Surrogate-model predictions

We ran estimated HSE06 on Be on Zr's site next to a vacancy of Zr in monoclinic ZrO2 (P21/c) and found that its binding energy for E_F pinned at the host's own trapped hole's level is 0.72 eV.

We ran ML-estimated HSE06 on Hf on Ca's site next to Sr on Ca's site in fluorite CaF2 and found that its binding energy of the pair in charge state +1 is 0.19 eV.

When a complex of P substituting for N and a N_i interstitial in w-AlN is calculated with ML-predicted HSE06, the association energy for P_N(+1) + N_i(+1) → P_N–N_i(+2) is 1.66 eV.

When the nearest-neighbour configuration of the Pd_Si substitutional defect and the Cl_Si substitutional defect in silicon is calculated with surrogate HSE06, the stabilization energy of the pair in Cl_Si(+1) + Pd_Si(-1) → Cl_Si–Pd_Si(0) is 2 eV.

We ran ML-predicted HSE06 on O substituting for Hf paired with substitutional Lu on the Hf site at nearest-neighbour distance in monoclinic HfO2 and found that its binding energy, neutral complex from neutral partners is 1.58 eV.

When the F_O-Mg_Sn complex in litharge-type SnO is calculated with ML-predicted HSE06, the charge-neutral pair binding energy is 0.4 eV.

When the Cr_i defect next to the C-on-In substitution in CuAu-I ordered InGaAs2 (an ordered alloy) is calculated with estimated HSE06, the defect-pair binding energy for C_In(+1) + Cr_i(+1) + e⁻ → C_In–Cr_i(+1) is 0.42 eV.

When platinum substituting for carbon paired with a sodium atom at an interstitial site in diamond (C) is calculated with ML-predicted HSE06, the binding energy evaluated at mid-gap is 1.66 eV.

We ran ML-estimated HSE06 on C in place of one O atom next to a Cr interstitial in α-quartz SiO2 and found that its complex binding energy, C_O(0) + Cr_i(+1) → C_O–Cr_i(+1) is 2.77 eV.

We ran ML-estimated HSE06 on a H_i interstitial beside substitutional gallium on the carbon sublattice in 4H-SiC (P63mc) and found that its binding energy (positive if they attract) (Ga_C(-1) + H_i(-1) → Ga_C–H_i(-2)) is -0.38 eV.

We ran surrogate HSE06 on a nearest-neighbor pair of Zn in place of one In atom and Sb in place of one Zn atom in InGaZnO4 (P2/m) (an ordered alloy) and found that its fixed-charge binding energy (q = 0) is 0.48 eV.

We ran ML-HSE06 on C on the O sublattice in the first coordination shell of Ge at a site normally held by Al in rhombohedral LaAlO3 and found that its binding energy when E_F lies at mid-gap is 0.61 eV.

When a Cr_i interstitial paired with a Ni atom at an interstitial site in bixbyite In2O3 (Ia-3) is calculated with ML-predicted HSE06, the Fermi-level-dependent binding energy at the host's own trapped hole's level is -1.7 eV.

When the Y_Ga-Cl_i pair in hexagonal GaN is calculated with ML-predicted HSE06, the binding energy (Fermi level at mid-gap) is 0.37 eV.

We ran ML-predicted HSE06 on substitutional molybdenum on the germanium sublattice next to scandium at a germanium site in quartz-type GeO2 and found that its binding energy for Mo_Ge(+2) + Sc_Ge(-1) → Mo_Ge–Sc_Ge(+1) is 1.87 eV.

When substitutional Li on the B site paired with a single B vacancy at nearest-neighbour distance in hexagonal BN is calculated with ML-estimated HSE06, the fixed-charge binding energy (q = 0) is 3.86 eV.